# A fitted model's guesses

amorphous Hf-Si-Al-O-N (cation ratio Hf:Si:Al = 56:27:17, N/(N+O) = 0.4) by ML-r²SCAN (remark: a learned potential made the glass) → dielectric constant κ (static) 15.8
amorphous hafnium germanium oxide (Ge/(Hf+Ge) = 0.35) by ML-r²SCAN (remark: a learned potential made the glass) → dielectric constant κ (static) 14.3
amorphous AlTiHfZrOx (Al:Ti:Hf:Zr = 53:38:6:3) by ML-r²SCAN (remark: a learned potential made the glass) → dielectric constant κ (static) 16.2
amorphous germanium titanium barium oxide (Ti/(Ge+Ti+Ba) = 0.07, Ba/(Ge+Ti+Ba) = 0.06) by ML-r²SCAN (remark: a learned potential made the glass) → dielectric constant κ (static) 7.15
amorphous Si-P-O-N (cation ratio Si:P = 73:27, N/(N+O) = 0.31) by ML-r²SCAN (remark: a learned potential made the glass) → dielectric constant κ (static) 5.18
amorphous Si78Ti22 oxynitride with 25% N by ML-r²SCAN (remark: a learned potential made the glass) → dielectric constant κ (static) 7.22
amorphous LaSiOx (La:Si = 67:33) by ML-r²SCAN (remark: a learned potential made the glass) → dielectric constant κ (static) 18.3
amorphous Al-Ba-Si-Hf-O-N (cation ratio Al:Ba:Si:Hf = 77:9:9:5, N/(N+O) = 0.48) by ML-r²SCAN (remark: a learned potential made the glass) → dielectric constant κ (static) 10.5
amorphous Ni–Si–B (54 at.% Ni, 33 at.% Si and 13 at.% B, mass density 2.854 g cm⁻³) by ML-r²SCAN (remark: a learned potential made the glass) → dielectric constant κ (static) 17.2
amorphous AlTiSiOx (Al:Ti:Si = 62:28:10) by ML-r²SCAN (remark: a learned potential made the glass) → dielectric constant κ (static) 11.8
amorphous ZrNbOx (Zr:Nb = 70:30) by ML-r²SCAN (remark: a learned potential made the glass) → dielectric constant κ (static) 24.0
amorphous aluminum lanthanum scandium oxide (La/(Al+La+Sc) = 0.36, Sc/(Al+La+Sc) = 0.23) by ML-r²SCAN (remark: a learned potential made the glass) → dielectric constant κ (static) 17.4